Crystal	Space group	Functional	E(lowest non-FM order) − E(FM) [meV per magnetic atom]
V₂Pd₅Au	P4/mmm, #123	ML-DFT (r2SCAN)	-78